Output of a DFT surrogate for materials that may not exist (not simulated directly).

Ba3As6O6N8 (space group P-3), V_O by ML-r²SCAN with HSE06 band edges (remark: further charges may be stable) -> charge-state transition level (+/0) referenced to the VBM 0.9 eV